Estimates, from a fitted model

For each compound: ML-estimated bulk modulus [GPa]; ML-estimated atomic volume Ω [Å³]
Li1.98Ca0.02In = 30 19.0
AgLaN3Ta = 140 14.4
LaFeAsO0.9F0.1 = 90 17.8
Nb2FeSe4 (space group C2/m) = 79 19.2
Nb3FeMoP5 = 210 14.6
Tl2Se3 = 22 28
AlI3O9 = 37 14.2
Al0.2Fe0.8O2H = 150 8.6